Machine-learning estimates for real and hypothetical materials (not calculations)

[ML-DD-RSH-CAM with spin-orbit coupling] HfTh3O8 in P1: predicted bandgap = 6.97 eV
[ML-HSE] TaCl4F in #82: predicted bandgap = 4.35 eV
[ML-HSE] C18H48Sn5 in #146: predicted bandgap = 4.78 eV
[ML-HSE] Pt2SnO6 in #162: predicted bandgap = 2.40 eV
[an ML model of an optimally tuned hybrid] NaTa2Bi2Sb5O21 in #9: predicted bandgap = 4.52 eV
[ML-HSE] RaHCl in #129: predicted bandgap = 4.47 eV
[ML-HSE] C10H26Cl2N6NiO8 in P-1: predicted bandgap = 4.44 eV
[ML-HSE] Na3NbSe4 in P63/mmc: predicted bandgap = 1.55 eV
[ML-HSE] Ca2MgSbO6 in #148: predicted bandgap = 0.00 eV
[ML-HSEsol] Mg2P2O7 in #227: predicted bandgap = 6.21 eV
[ML-HSE] Mn53C in #216: predicted bandgap = 0.00 eV
[ML-HSE] Co2VS3 in #11: predicted bandgap = 0.25 eV
[ML-G0W0 with spin-orbit coupling] MnRuP in P21/c: predicted bandgap = 0.35 eV
[ML-HSE] AgMgBeInSe4 in #82: predicted bandgap = 2.21 eV
[ML-HSE] CsNpIrO6 in #12: predicted bandgap = 1.15 eV
[ML-HSE] Ba4Ir4Ge19 in #61: predicted bandgap = 0.28 eV
[ML-HSE] Cu3InO6 in #25: predicted bandgap = 1.59 eV
[ML-HSE] Ba3NiBi3 in #12: predicted bandgap = 0.00 eV
[ML-evGW0] K16PbSi7Se8S16 in Cm: predicted bandgap = 3.39 eV
[ML-DD-r2SCANH with spin-orbit coupling] Ba2ZnSi2O7 in P63: predicted bandgap = 7.70 eV
[ML-HSE] Ca2AsF in #166: predicted bandgap = 1.93 eV
[ML-HSE] BaPtN in #131: predicted bandgap = 0.00 eV
[ML-HSE] ZnGa4Cu2SiO11 in #9: predicted bandgap = 3.67 eV
[ML-HSE] CuTa7S19 in C2/m: predicted bandgap = 0.00 eV